Estimated by a model fitted to DFT

According to estimated r2SCAN+rVV10, TaN(101̄0) (P6̄2m) deposited on hexagonal ScB₂(112̄0) has a work of separation of 5.47 J/m².
According to estimated r2SCAN+rVV10, cubic YAg(100) deposited on monoclinic NbTe₂(101̄) has a work of separation of 1.84 J/m².
At the estimated r2SCAN+rVV10 level, tetragonal TiAl(101) deposited on cubic PrMg(100) shows a work of separation of 2.23 J/m².
According to estimated r2SCAN+rVV10, Pd(111) on OsO2(101) (rutile structure) (remark: this method has passed no lab check, and failed one on pairs that react) has a work of separation of 2.22 J/m².
At the estimated r2SCAN+rVV10 level, tetragonal AgLaOS(001) deposited on tetragonal BiOI(001) shows a work of separation of 0.68 J/m².
According to estimated r2SCAN+rVV10, cubic CdTe(100) deposited on tetragonal SrHCl(001) has a work of separation of 0.21 J/m².
At the estimated r2SCAN+rVV10 level, tetragonal Co₂B(110) deposited on tetragonal Li₂CN₂(101) (remark: this method failed a lab check: work of separation) shows a work of separation of 1.02 J/m².
At the estimated r2SCAN+rVV10 level, orthorhombic SrRuO₃(010) deposited on hexagonal ScB₂(112̄0) shows a work of separation of 3.39 J/m².
At the estimated r2SCAN+rVV10 level, tetragonal BiOF(001) deposited on rhombohedral NdAlO₃(011̄2) shows a work of separation of 1.19 J/m².
According to estimated r2SCAN+rVV10, cubic TiC(100) deposited on tetragonal V₃S(100) has a work of separation of 2.98 J/m².
At the estimated r2SCAN+rVV10 level, hexagonal NbGe₂(101̄0) deposited on tetragonal FeNi(001) shows a work of separation of 3.24 J/m².
At the estimated r2SCAN+rVV10 level, cubic Na₂Te(110) deposited on cubic Sc₄C₃(110) shows a work of separation of 1.05 J/m².
At the estimated r2SCAN+rVV10 level, cubic Rh(110) deposited on orthorhombic RuAl₂(111) (remark: this method failed a lab check: work of separation) shows a work of separation of 4.83 J/m².
At the estimated r2SCAN+rVV10 level, hexagonal MoN(101̄0) deposited on cubic C(100) (remark: this method failed a lab check: work of separation) shows a work of separation of 5.83 J/m².
At the estimated r2SCAN+rVV10 level, orthorhombic Zn₂SnO₄(001) [spinel (100)] deposited on cubic RbCaF₃(100) shows a work of separation of 1.27 J/m².
At the estimated r2SCAN+rVV10 level, monoclinic Ta₂Se₃(101̄) deposited on cubic Ir₂P(111) shows a work of separation of 1.24 J/m².